## Nb2Pb2O7 (space group C2, monoclinic), (10-1) surface plane
ML-r²SCAN results
VBM depth below vacuum: 6.03 eV

## C9H20N2O4 (space group P2_1, monoclinic), (10-1) surface plane
ML-r²SCAN results
VBM depth below vacuum: 5.63 eV

## SrB2O5H2 (space group P2/c, monoclinic), (110) surface plane
ML-r2SCAN+rVV10 results
VBM depth below vacuum: 6.09 eV

## Bi3Ag4Ta2Na6As5O30 (space group C2/c, monoclinic), (100) surface plane
ML-r²SCAN results
VBM depth below vacuum: 5.34 eV

## Nb5Li6SbF36 (space group P3, trigonal), (0001) surface plane
ML-r²SCAN results
VBM depth below vacuum: 10.27 eV

## UV2O10Se (space group P-1, triclinic), (011) surface plane
ML-r2SCAN+U+rVV10 results
VBM depth below vacuum: 8.53 eV

## Li7K14PS16 (space group Immm, orthorhombic), (011) surface plane
ML-r²SCAN results
VBM depth below vacuum: 3.27 eV

## PbMgAsO4Br (space group C2/c, monoclinic), (11-1) surface plane
ML-r²SCAN results
VBM depth below vacuum: 6.77 eV

## NbSnCrO6 (space group P4_2nm, tetragonal), (100) surface plane
ML-r²SCAN results
VBM depth below vacuum: 6.77 eV

## LiEuS2O8 (space group P-4n2, tetragonal), (101) surface plane
ML-r²SCAN results
VBM depth below vacuum: 7.54 eV

## MoSiO5 (space group P4/n, tetragonal), (101) surface plane
ML-r2SCAN+rVV10 results
VBM depth below vacuum: 8.49 eV

## LiZn3InS5 (space group P1), (10-1) surface
ML-r²SCAN results
VBM depth below vacuum: 6.32 eV